A fitted model's guesses for possibly hypothetical materials (not simulated directly):

Q: What does ML-r2SCAN+rVV10 give for Ag1 Br6 Li1 Sr2 (R3)?
A: The electron effective mass is 0.39 mₑ.

Task: estimate the ML-r2SCAN+U result for AlNbO4 (C2/m).
Answer: electron effective mass 1.75 mₑ

Task: estimate the ML-r2SCAN result for ordered Ge₀.₀₆₂₅Si₀.₉₃₇₅ (P-1).
Answer: electron effective mass 0.33 mₑ

Q: What does ML-r2SCAN give for Ga1 O3 Sc1 (R-3)?
A: The electron effective mass is 1.93 mₑ.